Machine-learned estimates follow: all values approximate what the named method would give, and none is a calculation or measurement. Some random noise has been added.

Here the relaxed film-substrate work of separation for the tantalum(110)/orthorhombic perovskite-structured yttrium orthoaluminate (100) interface with a sheet density of 5.3e14 Cl atoms per cm² (remark: not checked against measurements) is given by ML-r2SCAN meta-GGA as 0.3 J/m^2.
The ML-r²SCAN+rVV10 value of the relaxed separation work (lower of the values for leaving the impurity on the film or on the substrate) for the lanthanum(001)/anti-CdI2-structured diniobium carbide (01$\bar{1}$1) junction incorporating 6.6e14 atoms/cm² of F (remark: this method has passed no lab check, and failed one on pairs that react) is about 2.4 J/m^2.
The relaxed work of separation (impurity left on the energetically preferred surface) that ML-r²SCAN+rVV10 assigns to TaN-terminated ε-Fe2N-structured ditantalum nitride ($\bar{1}$2$\bar{1}$1) coated with lithium(110), with 11.8 H atoms per square nanometre at the boundary (remark: this method has passed no lab check, and failed one on pairs that react) is 2.1 J/m^2.
This section concerns scandium(0001) bonded to B-terminated aluminium diboride-structured zirconium diboride (0001) with Cl at 1.00 monolayer coverage in between (remark: not checked against measurements), whose relaxed interfacial work of separation in ML-r2SCAN meta-GGA is 0.0 J/m^2.
With ML-r²SCAN+rVV10, the interfacial work of separation (both surfaces relaxed, impurity retained by the one that binds it more strongly) for the interface between gold(111) and fluorite-structured ceria(110) containing Cl at a coverage of 0.82 ML (remark: this method failed a lab check: a work of adhesion's change between two substrates) is 0.7 J/m^2.
Using ML-r²SCAN+rVV10, we find that the film-substrate work of separation (including relaxation, with the impurity remaining on the surface where it is more stable) for an interface holding C at an areal density of 11.8 nm^-2 between silver(111) and Hf-terminated aluminium diboride-structured hafnium diboride (0001) (remark: this method has passed no lab check, and failed one on pairs that react) is 1.9 J/m^2.
For reference, the ML-r2SCAN meta-GGA relaxed work of separation for silver(111) deposited over 5.2 atoms/nm² of H on B-terminated aluminium diboride-structured tantalum diboride (0001) (remark: not checked against measurements) is 1.3 J/m^2.
For the separation energy per unit area (after relaxation, impurity kept on the side that minimizes the energy) for an interface holding 0.95 ML of N between rhodium(001) and titanium dioxide (110) (rutile type) (remark: this method failed a lab check: a work of adhesion's change between two substrates), the ML-r²SCAN+rVV10 value is 0.2 J/m^2.
